# Learned estimates of DFT results for possibly hypothetical materials

With ML-r²SCAN+rVV10, we obtain for a neutral Co vacancy in Co3AuO6 (space group C2/c) (Co-rich) a defect formation enthalpy ΔH$_f$ of 5.12 eV.

Calculations on a neutral Hf monovacancy (V$_{Hf}$) in rhombohedral HfSi$_2$P$_4$ (space group R3m, No. 160) (under hafnium-rich conditions) with ML-r2SCAN yield a defect formation enthalpy ΔH$_f$ of 5.18 eV.

Calculations on a neutral O monovacancy (v$_{O}$) in monoclinic bismuth vanadium oxide (Bi$_8$V$_6$O$_{19}$) (space group C2/m, No. 12) (under oxygen-rich conditions) with ML-r2SCAN yield a defect formation enthalpy ΔH$_f$ of 3.73 eV.

With ML-r2SCAN, we obtain for a neutral Mo monovacancy (V$_{Mo}$) in monoclinic Ag$_2$GeMoO$_4$ (space group Pc, No. 7) (under molybdenum-rich conditions) a defect formation enthalpy ΔH$_f$ of 3.03 eV.

Calculations on a neutral vanadium monovacancy (v$_{V}$) in orthorhombic hafnium vanadium boride (HfVB$_4$) (space group Pbam, No. 55) (under vanadium-rich conditions) with ML-r2SCAN yield a defect formation enthalpy ΔH$_f$ of 3.12 eV.

With ML-r2SCAN, we obtain for a neutral O monovacancy (V$_{O}$) in rhombohedral BaLaYB$_2$O$_{12}$ (space group R-3, No. 148) (under oxygen-rich conditions) a defect formation enthalpy ΔH$_f$ of 0.48 eV.

Calculations on a neutral Cu vacancy in CuIrO2 (space group R-3m) (Cu-rich) with ML-r2SCAN yield a defect formation enthalpy ΔH$_f$ of 0.76 eV.

Calculations on a neutral Ni monovacancy (V$_{Ni}$) in orthorhombic NiSO$_4$ (nickel sulfate) (space group Cmcm, No. 63) (under nickel-rich conditions) with ML-r2SCAN yield a defect formation enthalpy ΔH$_f$ of 5.35 eV.

With ML-r2SCAN, we obtain for a neutral Se monovacancy (V$_{Se}$) in monoclinic Ca$_2$Bi$_2$O$_2$Se$_3$ (space group C2/m, No. 12) (under selenium-rich conditions) a defect formation enthalpy ΔH$_f$ of 2.28 eV.

Calculations on a neutral Co monovacancy (V$_{Co}$) in tetragonal actinium cobalt carbide (AcCoC$_2$) (space group P4$_1$, No. 76) (under cobalt-rich conditions) with ML-r2SCAN yield a defect formation enthalpy ΔH$_f$ of 1.12 eV.

With ML-r2SCAN, we obtain for a neutral N monovacancy (V$_{N}$) in rhombohedral terbium thorium nitride (TbThN$_2$) (space group R-3m, No. 166) (under nitrogen-rich conditions) a defect formation enthalpy ΔH$_f$ of 4.46 eV.

With ML-r²SCAN+rVV10, we obtain for a neutral Ag vacancy in AgBiSnTe3 (space group Imm2) (Ag-rich) a defect formation enthalpy ΔH$_f$ of 0.08 eV.

Calculations on a neutral O monovacancy (V$_{O}$) in rhombohedral yttrium indium oxide (Y$_3$InO$_6$) (space group R-3, No. 148) (under oxygen-rich conditions) with ML-r2SCAN yield a defect formation enthalpy ΔH$_f$ of 5.45 eV.

Calculations on a neutral Te monovacancy (V$_{Te}$) in orthorhombic tin lead telluride (Sn$_5$PbTe$_3$) (space group Cmcm, No. 63) (under tellurium-rich conditions) with ML-r²SCAN+rVV10 yield a defect formation enthalpy ΔH$_f$ of 1.75 eV.

With ML-r²SCAN+D4, we obtain for a neutral S vacancy in Sc12Ti17Zn2S26 (space group Cmcm) (S-rich) a defect formation enthalpy ΔH$_f$ of 4.20 eV.

With ML-r2SCAN, we obtain for a neutral Co vacancy in VCoPt2 (space group P4/mmm) (Co-rich) a defect formation enthalpy ΔH$_f$ of 1.35 eV.